Mg$_2$Al$_3$GaSe$_4$S$_4$ in P$\bar{1}$ / ML-HSE06 / predicted lowest direct energy gap with spin–orbit effects 3.39 eV
V(SeH)Se in Pnma / ML-r2SCAN+rVV10 / predicted lowest direct energy gap with spin–orbit effects 0.59 eV
BiCuS3 in Pnma / ML-r2SCAN / predicted lowest direct energy gap with spin–orbit effects 0.48 eV
ScInAl$_2$O$_6$ in P2$_1$/m / ML-HSE06 / predicted lowest direct energy gap with spin–orbit effects 5.03 eV
Mn11H10F3IN2O3S in P-1 / ML-r2SCAN+rVV10 / predicted lowest direct energy gap with spin–orbit effects 1.40 eV
Sr$_4$GeS$_2$ in I4$_1$/amd / ML-r2SCAN+rVV10 / predicted lowest direct energy gap with spin–orbit effects 0.38 eV
CsNa$_9$GaRh$_3$Cl$_{21}$ in C2/m / ML-HSE06 / predicted lowest direct energy gap with spin–orbit effects 1.14 eV
Rb4Hf5O12 in P-3 / ML-r2SCAN+rVV10 / predicted lowest direct energy gap with spin–orbit effects 4.52 eV
NaHgRhF$_6$ in P$\bar{3}$1c / ML-r2SCAN / predicted lowest direct energy gap with spin–orbit effects 1.72 eV
Ag$_2$Rh$_2$SeS$_3$ in C2 / ML-GW (G0W0@r2SCAN) / predicted lowest direct energy gap with spin–orbit effects 1.15 eV
CsRbGaH$_3$ in P6$_3$/mmc / ML-HSE06 / predicted lowest direct energy gap with spin–orbit effects 2.66 eV
BeSiAg2Ge4Te9 in Amm2 / ML-GW (G0W0@r2SCAN) / predicted lowest direct energy gap with spin–orbit effects 0.92 eV
PbSi$_7$P$_{10}$ in P$\bar{1}$ / ML-GW (G0W0@HSE06) / predicted lowest direct energy gap with spin–orbit effects 1.39 eV
Cs$_3$Ba$_2$PaO$_6$ in C2/m / ML-r2SCAN / predicted lowest direct energy gap with spin–orbit effects 2.91 eV
KCoIn$_2$Br$_4$ in P2/m / ML-r2SCAN+rVV10 / predicted lowest direct energy gap with spin–orbit effects 0.85 eV
PI$_3$O$_6$ in R$\bar{3}$ / ML-r2SCAN+U / predicted lowest direct energy gap with spin–orbit effects 2.74 eV